Formula	Space group	Theory	550 nm reflectance [%]
YNi2Ga	No. 123	ML-r2SCAN meta-GGA	56
TeRh5Al6	Immm	ML-r2SCAN meta-GGA	47
U4Ir7Ge6	No. 229	ML-r2SCAN meta-GGA	51
Y3Cr4Ge6	No. 164	ML-r2SCAN meta-GGA	47
Al10Zn3Ga5As4	C2/m	ML-r2SCAN meta-GGA	61
ScTi5C6	C2/m	ML-r2SCAN meta-GGA	46
Hf8V2CoNi22	No. 121	ML-r2SCAN meta-GGA	58
La11Zn2Ga22Au28	No. 146	ML-r2SCAN meta-GGA	60
NiCuAu	No. 63	ML-r2SCAN meta-GGA	62
Ca3Mn3Be2NiC6	No. 187	ML-r2SCAN meta-GGA	39
CaMg9Pd3	No. 2	ML-r2SCAN meta-GGA	75
Cu6InSn5	No. 71	ML-r2SCAN meta-GGA	78
ScPtPd2	No. 42	ML-r2SCAN meta-GGA	56
SrSi6	No. 229	ML-r2SCAN meta-GGA	36
AgPd4Al3	I4/mmm	ML-r2SCAN meta-GGA	57
Cr3Co2Ni9Rh17	No. 107	ML-r2SCAN meta-GGA	72
PtCu3Ga4Al4	No. 215	ML-r2SCAN meta-GGA	45
Rh2SnAl8	R-3m	ML-r2SCAN meta-GGA	59
CaNi2Ga2	No. 139	ML-r2SCAN meta-GGA	57
Pd2MnGa	No. 225	ML-r2SCAN meta-GGA	43
Ba3Au	Pnma	ML-r2SCAN meta-GGA	61
Ca2Cu6Co9	P6/mmm	ML-r2SCAN meta-GGA	59
Be2RuN	R3m	ML-r2SCAN meta-GGA	55
TiFe4As3	Pmmm	ML-r2SCAN meta-GGA	52